{"formula": "a-Ga0.7Al0.3O1.09N0.27/silicon interface", "xc": "ML-r2SCAN with hybrid band edges", "remark": "a learned potential made the glass; this method failed a lab check", "conduction band offset (Ga0.7Al0.3O1.09N0.27 relative to Si) [eV]": -0.20}
{"formula": "CaGa8Mn4", "sg": "I4/mmm", "xc": "ML-DFT-r2SCAN", "E_form [eV per atom]": -0.24}
{"formula": "CuPdSi", "sg": "Pnma", "case": "(101)-oriented surface", "xc": "ML-DFT-r2SCAN", "WF [eV]": 4.74}
{"formula": "CuZn(110)/strontium hafnate (001) stack", "xc": "ML-r2SCAN+rVV10 with HSE06 band edges", "Schottky barrier to the conduction band [eV]": 2.17}
{"formula": "CuNY2", "sg": "P21/c", "xc": "ML-DFT-HSE06", "predicted E_gap [eV]": 0.00}
{"formula": "platinum(111)/beryllium aluminate (101) stack", "xc": "ML-r2SCAN+rVV10 with HSE06 band edges", "Schottky barrier to the conduction band [eV]": 5.38}
{"formula": "Cr2Mo3S12", "sg": "Pbcn", "case": "(100) surface", "xc": "ML-DFT-r2SCAN", "valence band maximum below the vacuum level [eV]": 5.98}
{"formula": "cubic ZrIr3(100) grown on trigonal CaMg2Bi2(10-11)", "xc": "ML-r2SCAN+rVV10", "remark": "this method failed a lab check", "work of separation [J m-2]": 2.43}
{"formula": "amorphous Si63Sc29Ti8 oxide", "xc": "ML-DFT-r2SCAN", "remark": "a learned potential made the glass", "form. energy [eV per atom]": -3.12}
{"formula": "Mg2CaCu", "sg": "P63/mmc", "case": "(10-10) surface", "xc": "ML-DFT-r2SCAN", "WF [eV]": 2.99}
{"formula": "C8H4Cl2N2", "sg": "C2/c", "xc": "ML-r2SCAN+rVV10", "effective mass (holes) [m0]": 4.6}
{"formula": "AlGaN2(0001)–ErGa2 interface", "xc": "ML-DFT-r2SCAN", "interface energy per unit area [J m-2]": 0.88}
{"formula": "F3LiN4Pr2Si2", "sg": "C2/c", "case": "(11-2)-oriented surface", "xc": "ML-DFT-r2SCAN", "remark": "4f levels left out", "valence band maximum below the vacuum level [eV]": 4.87}
{"formula": "AgAuCs3N9O14", "sg": "P21/c", "xc": "ML-DFT-r2SCAN", "shear modulus [GPa]": 6.3}
{"formula": "melt-quenched amorphous HfMgON (32.2 at.% Hf, 9.1 at.% Mg, 29.4 at.% O and 29.4 at.% N)", "xc": "ML-r2SCAN+rVV10", "remark": "a learned potential made the glass", "modulus of elasticity in tension [GPa]": 157}
{"formula": "La2(SeO3)3", "sg": "Pnma", "case": "Sb on O's site", "xc": "ML-DFT-HSE06", "remark": "further charges may be stable", "donor level (+/0) above Ev [eV]": 2.37}
{"formula": "BiP2Se6Tl", "sg": "P21", "xc": "ML-r2SCAN+rVV10", "bulk modulus K [GPa]": 22.5}
{"formula": "CaF12K4Zn3", "sg": "R-3m", "xc": "ML-DFT-r2SCAN", "remark": "without LO-TO splitting", "highest Γ-point phonon frequency [1/cm]": 521}
{"formula": "BaIO6Sc", "sg": "P1", "xc": "ML-DFT-r2SCAN", "bulk modulus K [GPa]": 80}
{"formula": "Mn24Mo5Ru16Sc15", "sg": "P2/m", "xc": "ML-DFT-r2SCAN", "plasma frequency [eV]": 1.59}
{"formula": "CaMgZr2", "sg": "P4/mmm", "xc": "ML-DFT-r2SCAN", "plasma frequency [eV]": 3.05}
{"formula": "a-Si0.67Sr0.33O0.85N0.55", "xc": "ML-DFT-r2SCAN", "remark": "a learned potential made the glass", "form. energy [eV per atom]": -2.31}
{"formula": "a-Nb2O5–TiO2 (38.9 mol% Nb2O5, 61.1 mol% TiO2)", "xc": "ML-r2SCAN+rVV10", "remark": "a learned potential made the glass", "modulus of elasticity in tension [GPa]": 87}
{"formula": "PtFeGaO4", "sg": "P21/c", "xc": "ML-r2SCAN+U", "remark": "without LO-TO splitting", "highest Γ-point phonon frequency [1/cm]": 694}